# Approximate values from a learned model for real and hypothetical materials (not simulated directly)

| crystal | space group | case | functional | remark | result |
|---|---|---|---|---|---|
| L12 HfIr3(110)/rhombohedral Sb2Te3(0001) interface | - | - | ML-r2SCAN+rVV10 with HSE06 band edges | this method failed a lab check | Schottky barrier to the conduction band -0.04 eV |
| tetragonal ZnSiAs2(100) covered by marcasite-type NiSb2(010) | - | - | ML-r2SCAN+rVV10 | this method failed a lab check | W_sep 0.91 J/m² |
| a-Ge0.12Si0.16Sb0.25Te0.47 | - | - | ML-r2SCAN+rVV10 | a learned potential made the glass | gravimetric density 5.21 g/cc |
| monoclinic Cu5V3TiZrO14 | P21/c, #14 | - | ML-r2SCAN+U | without LO-TO splitting | highest Γ-point phonon frequency 857 cm-1 |
| cubic Sn2Ag3Ge3P6 | I-43m, #217 | hydrogen interstitial | an ML model of the study of a defect (r2SCAN, against HSE06's band edges) | further charges may be stable | ΔHf of the defect at EF = E_VBM + Eg/2 in its most favorable growth limit 1.62 eV |
| orthorhombic CrHo3C3 | Cmcm, #63 | diffusion of interstitial holmium, path: the easiest | ML-r2SCAN on a learned potential's paths | - | activation barrier for hopping 0.77 eV |
| amorphous Ge44Te56 | - | - | ML-r2SCAN+D3 | a learned potential made the glass | predicted gap without tail states 0.93 eV |
| monoclinic Y2La6Sb2Te3As | Pm, #6 | - | ML-r2SCAN+rVV10 | - | formation energy -1.53 eV atom⁻¹ |